Estimates for ideal, clean interfaces

When YSe(100) with a ZrNi$_{3}$(10$\bar{1}$0) overlayer is calculated with ML-predicted r2SCAN+rVV10, the work of separation is 2.3 J/m². We ran ML-predicted r2SCAN+rVV10 on PdCu$_{3}$(100) with a NiSi(001) overlayer and found that its work of separation is 3.3 J/m². When Fd-3m Ge(111) on R-3m Sb2Te2Se(0001) is calculated with ML-predicted r2SCAN+rVV10, the work of separation is 0.7 J/m². We ran ML-predicted r2SCAN+rVV10 on Sb$_{2}$S$_{3}$(100) with a TaN(10$\bar{1}$0) (P$\bar{6}$m2) overlayer (remark: this method failed a lab check: work of separation) and found that its work of separation is 0.4 J/m². When P4/mmm CoPt(100) on P42/nmc Nb4O5(100) is calculated with ML-predicted r2SCAN+rVV10, the work of separation is 3.6 J/m². We ran ML-predicted r2SCAN+rVV10 on RbGeI$_{3}$(110) with a Sr$_{3}$Sn$_{2}$O$_{7}$(100) overlayer and found that its work of separation is 0.2 J/m². When I4/mmm La2BiO2(103) on C2/c GdNbO4(010) is calculated with ML-predicted r2SCAN+rVV10 (remark: this method failed a lab check: work of separation), the work of separation is 1 J/m². We ran ML-predicted r2SCAN+rVV10 on Ba$_{3}$SnO(100) with a Ho(10$\bar{1}$0) overlayer and found that its work of separation is 1.5 J/m². We ran ML-predicted r2SCAN+rVV10 on MnAl(001) with a Cr$_{3}$Si(100) overlayer and found that its work of separation is 5 J/m². When VIr$_{3}$(100) with a Li(100) overlayer is calculated with ML-predicted r2SCAN+rVV10, the work of separation is 3.3 J/m². When P63/mmc PtSn(10-10) on Fm-3m ScS(100) is calculated with ML-predicted r2SCAN+rVV10, the work of separation is 1.1 J/m². We ran ML-predicted r2SCAN+rVV10 on NbPd$_{3}$(101) with a TaB(111) overlayer and found that its work of separation is 4.8 J/m².